Surrogate-model predictions

monoclinic HfO2 [P21/c], substitutional As on the O sublattice paired with Mg in place of one Hf atom by estimated HSE06 -> energy released by the reaction As_O(+5) + Mg_Hf(0) → As_O–Mg_Hf(+5) 3.96 eV
wurtzite GaN, F at a N site next to an O interstitial by ML-HSE06 -> pair binding energy (F_N(+2) + O_i(0) → F_N–O_i(+2)) 0.68 eV
alpha-quartz SiO2 [P3221], K interstitial and F on the O sublattice side by side by ML-HSE06 -> E_B (neutral) 4.34 eV
zinc-blende GaAs [F-43m], Si on Ga's site next to interstitial C by ML-predicted HSE06 -> charge-neutral pair binding energy 1.15 eV
c-BN, F on N's site next to La on B's site by surrogate HSE06 -> binding energy, neutral complex from neutral partners 2.63 eV
ZnSe [F-43m], Co migration by the interstitial mechanism, zinc-blende, charge +3 by ML-r2SCAN -> migration barrier 0.85 eV
zinc-blende GaP [F-43m], Na substituting for Ga and the S_P substitutional defect side by side by ML-predicted HSE06 -> energy gain upon Na_Ga(-1) + S_P(+1) → Na_Ga–S_P(0) 1.01 eV
ZnO [P63mc], B migration by the interstitial mechanism, wurtzite, charge +1 by ML-r2SCAN -> diffusion barrier 1.11 eV